# Neural-network predictions for possibly hypothetical materials (not simulated directly)

[ML-r2SCAN with HSE06 band edges] half-Heusler niobium iron antimonide, N substitutional on Sb (remark: further charges may be stable): (+1/0) thermodynamic transition level above the valence band edge = 0.48 eV
[ML-r2SCAN+rVV10] (SiO2)0.48(CaO)0.351(B2O3)0.17 glass (remark: a learned potential made the glass): gravimetric density = 2.53 g cm⁻³
[ML-r2SCAN, quasi-harmonic to first order] thorium aluminum nitride (Th3AlN2) (#194): average linear CTE at room temperature (r2SCAN) = 8.1 ppm/K
[ML-DFT (r2SCAN)] cobalt palladium silicide (Co3Pd5Si2) (#166), (01-18) surface plane: workfunction = 4.77 eV
[ML-r2SCAN+rVV10] MgBe7C8N16 (#6): G = 56 GPa
[ML-HSE06 + spin-orbit coupling] interface of InN with Al0.6875Ga0.3125N on a (0001) GaN substrate (remark: this method failed a lab check): conduction band lineup (Al0.6875Ga0.3125N measured from InN) = 1.72 eV
[ML-hybrid DFT (HSE06)] (SiO2)0.538(SrO)0.226(TiO2)0.161(La2O3)0.075 glass (remark: a learned potential made the glass): estimated band gap (tail states included) = 4.81 eV
[ML-RPBE] titanium technetium oxide (TiTcO4) (#113), (001) surface plane: N adsorption energy (RPBE) = 1.32 eV
[ML-DFT (r2SCAN)] Si(110) covered by Ca2In, with interfacial Ti: interfacial energy per unit area (γ_int) = 0.07 J m-2
[ML-r2SCAN+rVV10] cesium calcium chloride (Cs4CaCl6) (#167): incompressibility = 17.3 GPa
[ML-G0W0 with spin-orbit coupling] RbAuSe (Pmma): estimated electronic band gap = 2.86 eV
[ML-r2SCAN+rVV10 with HSE06 band edges] C2/c Ta2O5(110) on I41/a CaMoO4(112): valence band lineup (Ta2O5 measured from CaMoO4) = 0.91 eV